Surrogate-model predictions for materials that may not exist (not simulated directly).

When Al9Ga2Ag(100) surface (P4/mmm) is calculated with ML-r²SCAN, the surface energy is 0.88 J m⁻².
When the (111) surface of TiMnRhGa (I-4m2) is calculated with ML-r²SCAN, the surface energy is 1.91 J m⁻².
When Pb2PdCa(131) surface (Cmcm) is calculated with ML-r²SCAN, the surface energy is 0.57 J m⁻².
When Ta4Ge(114) surface (I-4) is calculated with ML-r²SCAN, the surface energy is 2.49 J m⁻².
We ran ML-r2SCAN+rVV10 on VSrRbS4(001) surface (P21/m) and found that its surface energy is 0.26 J m⁻².
When NaGe2(101) surface (C2/m) is calculated with ML-r²SCAN, the surface energy is 0.51 J m⁻².
When Sc2Mn6Se9(10-11) surface (P-31m) is calculated with ML-r²SCAN, the surface energy is 0.48 J m⁻².
We ran ML-r²SCAN on Pd2Mg7P2(100) surface (C2/m) and found that its surface energy is 0.81 J m⁻².
When Ta4SrO6(101) surface (P4/mmm) is calculated with ML-r²SCAN, the surface energy is 1.69 J m⁻².
We ran ML-r2SCAN+U on GaCo4LiO8(331) surface (F-43m) and found that its surface energy is 2.19 J m⁻².
When the (10-10) surface of Sc7Zr2N6 (P-31m) is calculated with ML-r2SCAN+rVV10, the surface energy is 1.99 J m⁻².
When the (105) surface of Ba10As2S7 (C2/m) is calculated with ML-r²SCAN, the surface energy is 0.44 J m⁻².